Compound	Symmetry	Theory	Result
BaYAgSe2S	#2	ML-DFT-r2SCAN	r2SCAN gap without the coupling 1.61 eV
Y12Al5Pt15W8	Pm	ML-DFT-r2SCAN	interband ε2 (0.5 eV) 49